Estimates from a network trained on simulations for materials that may not exist (not simulated directly)

We ran ML-r²SCAN+rVV10 with HSE06 band edges on Cu2SiSe3(010) with a La2Sn2O7(100) overlayer and found that its valence offset (film less substrate) is -2.56 eV.
When BaZnOS(110) with a ScAlO3(001) overlayer, coincidence cell 2 is calculated with ML-r²SCAN+rVV10 with HSE06 band edges, the valence offset (film less substrate) is -1.90 eV.
We ran ML-r²SCAN+rVV10 with HSE06 band edges on Y2GeO5(20-1) with an AlPO4(0001) overlayer and found that its valence offset (film less substrate) is -1.08 eV.
We ran ML-r²SCAN+rVV10 with HSE06 band edges on Ag2ZnSiS4(010) with a CaNb2O6(010) overlayer and found that its valence offset (film less substrate) is -2.39 eV.
When ThO2(111) with a TiS2(0001) overlayer is calculated with ML-r²SCAN+rVV10 with HSE06 band edges, the valence offset (film less substrate) is 0.72 eV.
We ran ML-r²SCAN+rVV10 with HSE06 band edges on LiF(100) with a SrY2O4(001) overlayer and found that its valence offset (film less substrate) is 3.45 eV.
We ran ML-r²SCAN+rVV10 with HSE06 band edges on Rb2Se(111) with a zinc-blende BN(110) overlayer and found that its valence offset (film less substrate) is -3.56 eV.
We ran ML-r²SCAN+rVV10 with HSE06 band edges on PtS(112) with a PbI2(0001) overlayer and found that its valence offset (film less substrate) is -1.36 eV.